Rough figures, taken from calculations and perturbed at random.

When the As_Ga-Mg_Ga associate in gallium monoarsenide is treated with approximate r2SCAN, the E_rel (lowest found at r = 5.67 Å, q = +1, zero at the nearest pair) is about 0.15 eV.
The E_rel (lowest found at r = 4.54 Å, q = +2, zero at the nearest pair) that approximate r2SCAN assigns to Sn on Hf's site next to W on Hf's site in monoclinic HfO2 (P21/c) is 0.2 eV.
The approximate r2SCAN value of the E_rel (lowest found at r = 3.92 Å, q = +2, zero at the nearest pair) for the Cl_O-F_O associate in beta-gallium sesquioxide is about 0.1 eV.
For F on O's site next to N on O's site in theta-Al2O3 (C2/m), the E_rel (lowest found at r = 4.24 Å, q = 0, zero at the nearest pair) at the approximate r2SCAN level of theory is 0.53 eV.
System: the N_O-Sr_La associate in rhombohedral lanthanum aluminium oxide; functional: approximate r2SCAN; E_rel (lowest found at r = 4.65 Å, q = -2, zero at the nearest pair): about 0.0 eV.
As for Al on Sc's site next to a vacancy of O in cubic Sc2O3 (Ia-3), the E_rel (lowest found at r = 3.9 Å, q = +2, zero at the nearest pair) with approximate r2SCAN comes out at 0.43 eV.
Approximate r2SCAN E_rel (lowest found at r = 4.24 Å, q = -2, zero at the nearest pair) for the N_O-N_O associate in cubic yttrium sesquioxide (Ia-3): about 0.01 eV.
Approximate r2SCAN puts the E_rel (lowest found at r = 4.7 Å, q = 0, zero at the nearest pair) for the As_Ga-Ga_As associate in gallium monoarsenide at about 1.59 eV.
For a system consisting of the Al_Ge-Ga_Ge associate in germanium, the approximate r2SCAN E_rel (lowest found at r = 5.68 Å, q = -2, zero at the nearest pair) is about -0.37 eV.
We consider the C_N-V_Al associate in aluminium nitride (remark: C_N–v_Al(-4) may not be converged; C_N–v_Al can rearrange into a lower defect), for which the approximate r2SCAN E_rel (lowest found at r = 3.64 Å, q = -4, zero at the nearest pair) is -0.75 eV.
Here the E_rel (lowest found at r = 3.61 Å, q = -2, zero at the nearest pair) for Mg on Si's site next to Si on C's site in 4H-SiC (P63mc) is given by approximate r2SCAN as about -0.57 eV.
The approximate r2SCAN data give the E_rel (lowest found at r = 4.52 Å, q = +3, zero at the nearest pair) for Sb on Si's site next to Te on Si's site in diamond cubic Si (Fd-3m) as about -0.39 eV.
